Crystal, Symmetry, Functional, Shear modulus [GPa]
tetragonal InSn6BiTe8, "P4/nmm, tetragonal", ML-r²SCAN, 24.7
orthorhombic MgVS3, "Pmm2, orthorhombic", ML-r2SCAN+U, 27.1
orthorhombic ordered MnAs0.75P0.25, "Pmm2, orthorhombic", ML-r²SCAN, 46.1
orthorhombic Y3Ni2Cu9, "Immm, orthorhombic", ML-r²SCAN, 40.7
rhombohedral Ni2CrTi3(VO4)6, "R3, rhombohedral", ML-r2SCAN+U, 57
tetragonal WPtCu, "P4/nmm, tetragonal", ML-r²SCAN, 93
LiCr2N3, Imm2, ML-r²SCAN, 49.0
cubic Mn4Co4PtS8, "F-43m, cubic", ML-r²SCAN, 28.0
olivine Mn2GeS4, -, ML-r2SCAN+rVV10, 30.2
orthorhombic TiVB3, "Cmcm, orthorhombic", ML-r²SCAN, 249
cubic Tb4P3, "I-43d, cubic", ML-r2SCAN+rVV10, 47.1
rhombohedral V2GaC, "R-3m, rhombohedral", ML-PBEsol, 117
cubic Lu3In3Ni6Bi8, "I-43d, cubic", ML-r²SCAN, 31.3
tetragonal BaSrNiAl2, "I-4m2, tetragonal", ML-r²SCAN, 11.9
monoclinic ordered As2Te1.5Se1.5, "Cm, monoclinic", ML-r2SCAN+rVV10, 20.7
K6ZnS4, P63mc, ML-r2SCAN+rVV10, 12.4